Surrogate-model predictions for possibly hypothetical materials (not simulated directly):

With ML-r2SCAN+rVV10, we obtain for Fe (110) [Im-3m]/HfGe<sub>2</sub> (010) [Cmcm] a closest atomic contact across the interface of 2.44 Å.
With ML-r2SCAN+rVV10, we obtain for TlBr (110) [Pm-3m]/BaNbO<sub>3</sub> (111) [Pm-3m] a closest atomic contact across the interface of 2.69 Å.
Calculations on SrZn<sub>2</sub>P<sub>2</sub> (0001) [P-3m1]/ZrB<sub>12</sub> (111) [Fm-3m] with ML-r2SCAN+rVV10 yield a closest atomic contact across the interface of 2.07 Å.
With ML-r2SCAN+rVV10, we obtain for NaCl (100) [Fm-3m]/InGaZnO<sub>4</sub> (11-20) [R3m] a closest atomic contact across the interface of 2.31 Å.
Calculations on Ag (100) [Fm-3m]/SnO<sub>2</sub> (100) [P4<sub>2</sub>/mnm] with ML-r2SCAN+rVV10 yield a closest atomic contact across the interface of 2.25 Å.
With ML-r2SCAN+rVV10, we obtain for Fddd BaAu2P4(011) on I41/amd HfSiO4(100) a closest atomic contact across the interface of 1.86 Å.
Calculations on NiSi<sub>2</sub> (110) [Fm-3m]/ThZrO<sub>4</sub> (101) [P-1] [baddeleyite (-101)] with ML-r2SCAN+rVV10 yield a closest atomic contact across the interface of 1.70 Å.
With ML-r2SCAN+rVV10, we obtain for NbN (10-11) [P-6m2]/Si (100) [Fd-3m] a closest atomic contact across the interface of 2.16 Å.
With ML-r2SCAN+rVV10, we obtain for V<sub>2</sub>AlC (0001) [P6<sub>3</sub>/mmc]/NbAs (001) [I4<sub>1</sub>md] a closest atomic contact across the interface of 2.58 Å.
Calculations on HfH<sub>2</sub> (101) [I4/mmm]/SmSF (001) [P4/nmm] with ML-r2SCAN+rVV10 yield a closest atomic contact across the interface of 2.37 Å.
Calculations on KErTe<sub>2</sub> (0001) [R-3m]/In<sub>2</sub>S<sub>3</sub> (001) [I4<sub>1</sub>/amd] with ML-r2SCAN+rVV10 yield a closest atomic contact across the interface of 3.01 Å.
Calculations on AgLaOS (001) [P4/nmm]/CaZn<sub>2</sub>As<sub>2</sub> (10-11) [P-3m1], coincidence cell 3 with ML-r2SCAN+rVV10 yield a closest atomic contact across the interface of 2.42 Å.
With ML-r2SCAN+rVV10, we obtain for InTe (111) [Fm-3m]/Ge (110) [Fd-3m] a closest atomic contact across the interface of 2.66 Å.
Calculations on Hf<sub>3</sub>AlN (021) [Cmcm]/HfS<sub>3</sub> (001) [P2<sub>1</sub>/m] with ML-r2SCAN+rVV10 yield a closest atomic contact across the interface of 2.39 Å.
Calculations on Pr (0001) [P6<sub>3</sub>/mmc]/SiO<sub>2</sub> (110) [I-42d] with ML-r2SCAN+rVV10 yield a closest atomic contact across the interface of 2.34 Å.
With ML-r2SCAN+rVV10, we obtain for YAg (110) [Pm-3m]/BeO (10-10) [P6<sub>3</sub>mc] a closest atomic contact across the interface of 2.36 Å.
With ML-r2SCAN+rVV10, we obtain for Mo<sub>3</sub>B<sub>2</sub> (100) [P4/mbm]/GaN (110) [F-43m] a closest atomic contact across the interface of 1.88 Å.
Calculations on I4/mmm Ba2ZrO4(001) on F-43m GaN(111)A with ML-r2SCAN+rVV10 yield a closest atomic contact across the interface of 1.92 Å.
With ML-r2SCAN+rVV10, we obtain for Pm-3m LaPd3(110) on Fd-3m ScNi2(110) a closest atomic contact across the interface of 2.44 Å.
Calculations on Ta (110) [Im-3m]/Ca<sub>3</sub>Ti<sub>2</sub>O<sub>7</sub> (100) [Cmc2<sub>1</sub>] with ML-r2SCAN+rVV10 yield a closest atomic contact across the interface of 2.01 Å.
Calculations on TiSi<sub>2</sub> (010) [Fddd]/AlGaAs<sub>2</sub> (112) [P-4m2] [zincblende (110)] with ML-r2SCAN+rVV10 yield a closest atomic contact across the interface of 2.40 Å.
Calculations on Sn (100) [I4<sub>1</sub>/amd]/Cu<sub>2</sub>ZnSiTe<sub>4</sub> (110) [I-42m] with ML-r2SCAN+rVV10 yield a closest atomic contact across the interface of 2.58 Å.
Calculations on KBr (100) [Fm-3m]/CaAgAs (10-10) [P-62m], coincidence cell 2 with ML-r2SCAN+rVV10 yield a closest atomic contact across the interface of 2.87 Å.
With ML-r2SCAN+rVV10, we obtain for SrSnO<sub>3</sub> (010) [Pnma]/Li<sub>3</sub>Sb (100) [Fm-3m], coincidence cell 2 a closest atomic contact across the interface of 1.84 Å.
Calculations on GaAs (111)A [F-43m]/Cu (100) [Fm-3m], coincidence cell 3 with ML-r2SCAN+rVV10 yield a closest atomic contact across the interface of 2.32 Å.
With ML-r2SCAN+rVV10, we obtain for TbZn (111) [Pm-3m]/TiRe (111) [Pm-3m] a closest atomic contact across the interface of 2.55 Å.
With ML-r2SCAN+rVV10, we obtain for La<sub>2</sub>O<sub>3</sub> (110) [Ia-3]/AlF<sub>3</sub> (01-12) [R-3c] a closest atomic contact across the interface of 1.80 Å.
Calculations on Ag (100) [Fm-3m]/LiGa (111) [Fd-3m] with ML-r2SCAN+rVV10 yield a closest atomic contact across the interface of 2.56 Å.
With ML-r2SCAN+rVV10, we obtain for Zn<sub>2</sub>SnO<sub>4</sub> (100) [Imma] [spinel (110)]/SrH<sub>2</sub> (100) [Pnma] a closest atomic contact across the interface of 1.62 Å.
Calculations on AlAs (110) [F-43m]/STl (110) [Pm-3m] with ML-r2SCAN+rVV10 yield a closest atomic contact across the interface of 2.26 Å.
With ML-r2SCAN+rVV10, we obtain for WC (11-20) [P-6m2]/LaNi<sub>2</sub> (111) [Fd-3m] a closest atomic contact across the interface of 2.00 Å.
With ML-r2SCAN+rVV10, we obtain for Pt (110) [Fm-3m]/Cu<sub>2</sub>SiS<sub>3</sub> (010) [Cc] a closest atomic contact across the interface of 2.23 Å.